ML estimates for possibly hypothetical materials

With ML-r2SCAN+rVV10, we obtain for amorphous Si50Ba23Al18Mg9 oxide (remark: a learned potential made the glass) an energy of formation of -3.15 eV atom⁻¹. With ML-r2SCAN+rVV10, we obtain for amorphous Si65B20Mg15 oxide (remark: a learned potential made the glass) an energy of formation of -2.88 eV atom⁻¹. With ML-r2SCAN+rVV10, we obtain for amorphous Si61Ca25Ta8P6 oxide (remark: a learned potential made the glass) an energy of formation of -3.05 eV atom⁻¹. Calculations on amorphous Al57Ni25Ti13La5 oxide with ML-r2SCAN+rVV10 (remark: a learned potential made the glass) yield an energy of formation of -2.98 eV atom⁻¹. Calculations on amorphous Si87Ge13 oxynitride with 47% N with ML-r2SCAN+rVV10 (remark: a learned potential made the glass) yield an energy of formation of -1.83 eV atom⁻¹. Calculations on amorphous tantalum-niobium-carbon (34 at.% Ta, 15 at.% Nb and 51 at.% C) with ML-r²SCAN (remark: a learned potential made the glass) yield an energy of formation of -0.36 eV atom⁻¹. Calculations on amorphous Al₂₇.₆B₁₄.₉O₄₄.₈N₁₂.₆ with ML-r2SCAN+rVV10 (remark: a learned potential made the glass) yield an energy of formation of -2.54 eV atom⁻¹. Calculations on amorphous Si14Sb86 with ML-r2SCAN+rVV10 (remark: a learned potential made the glass) yield an energy of formation of 0.14 eV atom⁻¹.